# Learned estimates of DFT results for possibly hypothetical materials (not calculations)

When triclinic C22H20Cl6O10Zn in #2 is calculated with ML-r²SCAN with spin–orbit coupling, the conduction spin splitting coefficient α is 0.0000 eV Å.
When LiMnSb in P4/nmm is calculated with ML-DFT (r2SCAN), the elastic constant (C33) is 70 GPa.
We ran ML-DFT (r2SCAN) on orthorhombic MnCu6Sn4 in #71 and found that its rms Fermi velocity is 7.15 ×10⁵ m/s.
When cubic MgMnNiZn in #216 is calculated with ML-DFT (r2SCAN), the elastic constant (C44) is 92.6 GPa.
When orthorhombic LuPGa in #63 is calculated with ML-DFT (r2SCAN), the wavelength (dip in reflectance) is 613 nm.
We ran ML-DFT (r2SCAN) on trigonal SrBiSbO6 in #163 and found that its electron mass (in the ab plane) is 0.43 m_e.
When Rb4FeF6 in R-3c is calculated with ML-r²SCAN+U shifted to the HSE06 gap, the birefringence at long wavelengths is 0.0039.
When C14H12CoN2O10 in P-1 is calculated with ML-r²SCAN+rVV10, the hole density of states mass is 12.8 m_e.
We ran ML-r²SCAN+rVV10 on I4/mmm Rb2CaH4 (001) with a Fm-3m NdS (100) overlayer and found that its interface dipole is 1.60 eV.
When hexagonal VTcSi4 in #181 is calculated with ML-DFT (r2SCAN), the hole density of states mass is 0.90 m_e.
We ran ML-DFT (r2SCAN) on tetragonal Fe3Pt2 in #123 and found that its least unscreened plasma energy over polarisations is 5.18 eV.
We ran ML-r²SCAN+rVV10 shifted to the HSE06 gap on Rb4Sr3Mg3I16 in Pc and found that its efficiency of an ideal solar cell 0.5 μm thick by direct absorption is 0.0 %.